Machine-learning estimates, not calculations

surrogate DFT-HSE06 run on GaInO₄Zn (P2/m), antisite Zn on the O sublattice next to an interstitial Mn atom, alloy with ordered site occupancy finished: binding energy of the complex (EF at the VBM, > 0 is attractive) = -2.43 eV
ML-DFT-HSE06 run on Si, substitutional B next to substitutional Fe finished: binding energy of the complex (B_Si′ + Fe_Si× -> (B_Si-Fe_Si)′, > 0 is attractive) = 0.08 eV
estimated DFT-HSE06 run on cubic O₃Y₂ (Ia-3), substitutional Li on the Y site next to substitutional Mn on the Y site finished: binding energy of the complex (Li_Y× + Mn_Y• -> (Li_Y-Mn_Y)•, > 0 is attractive) = 0.91 eV
ML-predicted DFT-HSE06 run on HfZrO4 (Pc), La on Hf's site next to Mg on Zr's site, an ordered alloy finished: binding energy of the complex (La_Hf′ + Mg_Zr• -> (La_Hf-Mg_Zr)×, > 0 is attractive) = 1.22 eV